Estimated by a model fitted to DFT

ML-predicted HSE06 gives the Re_Si substitutional defect in the first coordination shell of Si substituting for C in 4H-SiC [P63mc] a binding energy of the complex formed via Re_Si(-1) + Si_C(0) → Re_Si–Si_C(-1) of 0.81 eV.
ML-HSE06 gives a Fe_Al substitution next to a Fe_Al substitution in α-Al2O3 a binding energy of the complex formed via Fe_Al(0) + Fe_Al(0) → Fe_Al–Fe_Al(0) of 0.29 eV.
surrogate HSE06 gives the Ca_Hf-S_O complex in polar orthorhombic HfO2 (remark: shallow levels aren't counted) a +2/0 level relative to the VBM of 1.9 eV.
estimated HSE06 gives Re on Zr's site next to interstitial C in monoclinic ZrO2 an association energy for Re_Zr(+1) + C_i(+1) → Re_Zr–C_i(+2) of 0.82 eV.
surrogate HSE06 gives a vacant Ga site beside Mo replacing a Ga atom in wurtzite GaN a binding energy (positive if they attract) (Mo_Ga(+1) + v_Ga(-1) → Mo_Ga–v_Ga(0)) of 2.66 eV.